Machine-learning estimates, not calculations

## rutile GeO2 in P42/mnm, P on Ge's site next to interstitial C
surrogate HSE06 results
remark: shallow levels aren't counted
(+/-) thermodynamic transition level above the valence band edge: 3.23 eV

## bixbyite In2O3 in Ia-3, Be on In's site next to Si on O's site
estimated HSE06 results
binding energy of the complex (Be(In) (q = -1) + Si(O) (q = +6) -> (Be(In)-Si(O)) (q = +5), > 0 is attractive): 4.43 eV

## hafnium zirconate in Pc, Zn substitutional on Zr adjacent to Cu in an interstitial position, modeled as an ordered alloy
estimated HSE06 results
remark: shallow levels aren't counted
(+/0) thermodynamic transition level above the valence band edge: 1.08 eV

## 4H-carborundum in P63mc, Ag substitutional on C adjacent to N in an interstitial position
estimated HSE06 results
remark: shallow levels aren't counted
(2+/+) thermodynamic transition level above the valence band edge: 0.44 eV

## rutile titanium(IV) oxide, interstitial Cr (Cr(i)) diffusion, q = +6
estimated HSE06 results
migration barrier: 0.89 eV

## diamond cubic elemental silicon in Fd-3m, substitutional Pd atom adjacent to N in an interstitial position
surrogate HSE06 results
remark: shallow levels aren't counted
(+/0) thermodynamic transition level below the conduction band edge: 0.76 eV

## tetragonal tin(II) oxide, interstitial Br (Br(i)) diffusion, q = +3
surrogate HSE06 results
migration barrier: 1.13 eV

## indium gallium zinc oxide in P2/m, Sr substitutional on In adjacent to F in an interstitial position, modeled as an ordered alloy
estimated HSE06 results
remark: shallow levels aren't counted
(+/0) thermodynamic transition level above the valence band edge: 0.32 eV